Formula & Space group & Theory & Direct-transition absorption coefficient α(589 nm) [per μm] \\
\hline
AlGa3Ti2O10 & P2_1, #4 & ML-r²SCAN+U shifted to the HSE06 gap & 0.0 \\
Y3MoO7 & P2_12_12_1, #19 & ML-r²SCAN+U shifted to the HSE06 gap & 0.2 \\
Na4Sn3F10 & C2/c, #15 & ML-r²SCAN shifted to the HSE06 gap & 0.0 \\
C6K10GdN3O11P2 & C2/c, #15 & ML-r²SCAN+rVV10 shifted to the HSE06 gap & 0.0 \\
FrTa(AsO4)2 & C2/m, #12 & ML-r²SCAN shifted to the HSE06 gap & 0.0 \\
LiCaMoF6 & P4_2nm, #102 & ML-r²SCAN+U shifted to the HSE06 gap & 0.0 \\
C9H6F3NaOS & P21 & ML-r²SCAN+rVV10 shifted to the HSE06 gap & 0.0 \\
PtC10N2H10Cl6 & P-1, #2 & ML-r²SCAN+rVV10 shifted to the HSE06 gap & 0.0 \\
CsAt2 & I4/mmm & ML-r²SCAN+rVV10 shifted to the HSE06 gap & 22.5 \\
C11H9F3N2O3 & P-1, #2 & ML-r²SCAN+rVV10 shifted to the HSE06 gap & 0.0 \\
MnP4O12 & P2_1/c, #14 & ML-r²SCAN+U shifted to the HSE06 gap & 0.0 \\
In2PbS5 & Pnma, #62 & ML-r²SCAN shifted to the HSE06 gap & 2.5 \\